Task: estimate the ML-DFT-r2SCAN result for LiZn2Si2SbP6 (space group C2) (at 300 K).
Answer: isotopically pure lattice thermal conductivity 13.9 W/(m K)

Q: What does ML-DFT-HSE06 give for N on O's site in InVO4 (space group Cmcm) (remark: further charges may be stable)?
A: The transition level above valence band (+1/0) is 0.88 eV.